{"formula": "NiFeTh3N5", "sg": "C2/m", "case": "(100) surface", "xc": "ML-RPBE", "adsorption energy of H by RPBE [eV]": -0.22}
{"formula": "strontium tantalum carbide (Sr5TaC3)", "sg": "C2/m, no. 12", "case": "(010) slab", "xc": "an ML model of the study of adsorption in HSE06 (starting from r2SCAN's structures)", "adsorption energy of N by HSE06 [eV]": -1.18}
{"formula": "Sc4Pt2C3", "sg": "P4/mmm", "case": "(110) surface", "xc": "ML-r2SCAN meta-GGA", "adsorption energy of F by r2SCAN [eV]": -2.48}
{"formula": "magnesium strontium oxide (Mg3SrO4)", "sg": "Cmmm, no. 65", "case": "(310) slab", "xc": "an ML model of the study of adsorption in HSE06+D4 (starting from r2SCAN's structures)", "adsorption energy of H by HSE06+D4 [eV]": 0.81}
{"formula": "manganese germanide (Mn8Ge)", "sg": "I4/mmm, no. 139", "case": "(001) slab", "xc": "an ML model of the study of adsorption in HSE06 (starting from r2SCAN's structures)", "adsorption energy of S by HSE06 [eV]": -2.74}
{"formula": "BiAuO2", "sg": "P3121", "case": "(0001) surface", "xc": "ML-RPBE", "adsorption energy of O by RPBE [eV]": 2.25}
{"formula": "RbCrP2S7", "sg": "C2", "case": "(10-1) surface", "xc": "an ML model of the study of adsorption in HSE06+D4 (starting from r2SCAN's structures)", "adsorption energy of H by HSE06+D4 [eV]": 0.58}
{"formula": "intermetallic PdCu3", "sg": "I4/mmm, no. 139", "case": "(110) slab", "xc": "ML-RPBE", "adsorption energy of N by RPBE [eV]": 1.25}
{"formula": "GeSi2H", "sg": "P-3m1, no. 164", "case": "(0001) slab", "xc": "ML-RPBE", "adsorption energy of H by RPBE [eV]": 1.44}
{"formula": "Cd2SnGeN4", "sg": "Pmn2_1, no. 31", "case": "(021) slab", "xc": "an ML model of the study of adsorption in HSE06 (starting from r2SCAN+rVV10's structures)", "adsorption energy of O by HSE06 [eV]": 2.04}
{"formula": "MoAsSi", "sg": "Cmcm, no. 63", "case": "(001) slab", "xc": "ML-RPBE", "adsorption energy of H by RPBE [eV]": -0.23}
{"formula": "As2CoIrSe2", "sg": "P2_1, no. 4", "case": "(001) slab", "xc": "ML-r2SCAN meta-GGA", "adsorption energy of CO by r2SCAN [eV]": -1.73}
{"formula": "praseodymium erbium oxide (Pr3ErO6)", "sg": "Ia-3, no. 206", "case": "(110) slab", "xc": "an ML model of the study of adsorption in HSE06+D4 (starting from r2SCAN's structures)", "adsorption energy of OH by HSE06+D4 [eV]": 0.70}
{"formula": "sodium niobium oxide (NaNbO3)", "sg": "Pcca, no. 54", "case": "(210) slab", "xc": "an ML model of the study of adsorption in HSE06 (starting from r2SCAN's structures)", "adsorption energy of H by HSE06 [eV]": 0.74}
{"formula": "nickel cobalt sulfide (Ni2CoS3)", "sg": "P3m1, no. 156", "case": "(11-20) slab", "xc": "ML-RPBE", "adsorption energy of C by RPBE [eV]": 3.32}
{"formula": "Pd4Co11Hg2Bi12Te2", "sg": "R-3m, no. 166", "case": "(11-20) slab", "xc": "ML-r2SCAN meta-GGA", "adsorption energy of Cl by r2SCAN [eV]": -1.21}